Predictions of a model fitted to DFT for possibly hypothetical materials (not simulated directly).

* Sr4Ag2Ga (R-3m): ML-r2SCAN imaginary part of the interband dielectric function at 2 eV 6.50
* BaAu6Al (R-3m): ML-r2SCAN imaginary part of the interband dielectric function at 2 eV 19.3
* CaRhGa (Pnma): ML-r2SCAN imaginary part of the interband dielectric function at 2 eV 18.0
* RuSe (Pnma): ML-r2SCAN imaginary part of the interband dielectric function at 2 eV 19.7